These calculated values have been blurred a little, so none is exact

Formula  Symmetry  Case  Method  Remark  Result
4H-CSi  -  gallium–scandium complex (Ga_Si–Sc_Si)  approximate HSE06 hybrid DFT  -  pairing energy for E_F = E_v + E_g/2 (positive means attraction) -0.69 eV
corundum Al2O3  -  hafnium diffusing interstitially, 4+ charge state  approximate HSE06 hybrid DFT  1 of the search's elastic bands or relaxations gave no result, which could hide a lower path  energy barrier for three-dimensional migration 4.35 eV
wurtzite GaN  -  indium–zinc complex (In_Ga–Zn_Ga)  approximate HSE06 hybrid DFT  -  pairing energy for (In_Ga–Zn_Ga)[-] from In_Ga[0] + Zn_Ga[-] (positive means attraction) 0.05 eV
HfSiO4  I41/amd  B on Si's site next to Ti on Hf's site  approximate HSE06 hybrid DFT  the host may rearrange around B_Si–Ti_Hf(+2)  pairing energy for (B_Si–Ti_Hf)[2+] from B_Si[+] + Ti_Hf[+] (positive means attraction) 0.41 eV
ordered zincblende GeSi  -  hydrogen diffusing interstitially, 1+ charge state  approximate HSE06 hybrid DFT  -  energy barrier for three-dimensional migration 0.52 eV
zinc-blende GaAs  F-43m  Si on Ga's site next to Si on Ga's site  approximate HSE06 hybrid DFT  -  pairing energy for E_F = E_v + E_g/2 (positive means attraction) -0.27 eV
Ge  Fd-3m  Sn migration by the interstitial mechanism, diamond-cubic, charge +2  approximate r2SCAN meta-GGA  -  energy barrier for three-dimensional migration 0.97 eV
alpha-quartz O2Si  #154  hafnium–sodium complex (Hf_Si–Na_i)  approximate HSE06 hybrid DFT  -  pairing energy for (Hf_Si–Na_i)[+] from Hf_Si[0] + Na_i[+] (positive means attraction) 0.3 eV
bixbyite O3Y2  -  tin diffusing interstitially, 4+ charge state  approximate r2SCAN meta-GGA  -  energy barrier for three-dimensional migration 1.75 eV
hexagonal La2O3  #164  hydrogen–oxygen complex (H_i–O_i)  approximate HSE06 hybrid DFT  the host may rearrange around H_i–O_i(-3); H_i–O_i(-3) may not be converged  pairing energy for n-type limit, E_F = E_c (positive means attraction) 0.25 eV
monoclinic Ga2O3  -  lithium–zirconium complex (Li_Ga–Zr_Ga)  approximate HSE06 hybrid DFT  -  (0/-) defect level above the top of the valence band 0.93 eV
rutile GeO2  -  chromium diffusing interstitially, 3+ charge state, unpaired electrons: 3  approximate HSE06 hybrid DFT  -  migration barrier along [1 0 0] 2.08 eV
monoclinic HfO2  P21/c  Ta on Hf's site next to Zr on Hf's site  approximate HSE06 hybrid DFT  -  pairing energy for (Ta_Hf–Zr_Hf)[0] from Ta_Hf[0] + Zr_Hf[0] (positive means attraction) -0.56 eV
zircon-type O4SiZr  -  diffusion of oxygen-site fluorine via oxygen vacancies, 1+ charge state  approximate r2SCAN meta-GGA  At the highest saddle the closed shell isn't the lowest electronic state  energy barrier for three-dimensional migration 4.21 eV
zincblende CdTe  -  beryllium diffusing interstitially, 2+ charge state  approximate r2SCAN meta-GGA  -  energy barrier for three-dimensional migration 0.5 eV
cubic Sc2O3  Ia-3  Al on Sc's site next to F on O's site  approximate HSE06 hybrid DFT  -  (0/-) defect level above the top of the valence band 5.17 eV
fcc Cu  -  diffusion of copper-site cobalt via copper vacancies  approximate r2SCAN meta-GGA  -  energy barrier for three-dimensional migration 0.46 eV
bulk 2H-MoS2  -  silicon diffusing interstitially, 2+ charge state  approximate r2SCAN meta-GGA  -  (0 0 1) in-plane migration barrier 1.58 eV
wurtzite AlN  #186  gallium–vacancy complex (Ga_Al–V_Al)  approximate HSE06 hybrid DFT  Ga_Al–v_Al can rearrange into a lower defect; v_Al can rearrange into a lower defect  pairing energy for neutral pair from neutral constituents (positive means attraction) -0.17 eV
zincblende AlAs  #216  carbon–carbon complex (C_As–C_As)  approximate HSE06 hybrid DFT  -  pairing energy for (C_As–C_As)[2-] from C_As[-] + C_As[-] (positive means attraction) -1.23 eV
tetragonal SrTiO3  I4/mcm  vacancy of O next to a vacancy of Ti  approximate HSE06 hybrid DFT  sensitive to the host's soft mode; the perfect host can distort, which the reference lacks; the host may rearrange around v_O–v_Ti(+1)  (+/2-) defect level below the bottom of the conduction band 2.14 eV
zinc-blende ZnS  F-43m  Al on Zn's site next to a vacancy of S  approximate HSE06 hybrid DFT  -  pairing energy for (Al_Zn–V_S)[3+] from Al_Zn[+] + V_S[2+] (positive means attraction) -1.54 eV
romarchite (OSn)  -  gallium–nitrogen complex (Ga_Sn–N_O)  approximate HSE06 hybrid DFT  -  pairing energy for (Ga_Sn–N_O)[0] from Ga_Sn[+] + N_O[-] (positive means attraction) 0.23 eV
rhombohedral LaAlO3  R-3c  Ca on La's site next to N on O's site  approximate HSE06 hybrid DFT  -  pairing energy for (Ca_La–N_O)[2+] from Ca_La[-] + N_O[3+] (positive means attraction) 0.83 eV